Estimates from a network trained on simulations for real and hypothetical materials (not calculations).

ML-r2SCAN with HSE06 band edges gives rhodium substituting for aluminum in ZrZnAl2O6 (space group C2/m, #12) (at the chemical potential limit most favorable to the defect) (remark: further charges may be stable) a formation energy with Fermi level in mid gap of 1.0 eV.
ML-r2SCAN with HSE06 band edges gives hafnium substituting for cadmium in CdO2 (cadmium peroxide) (space group P42/mnm, #136) (at the chemical potential limit most favorable to the defect) (remark: further charges may be stable) a formation energy with Fermi level in mid gap of 1.1 eV.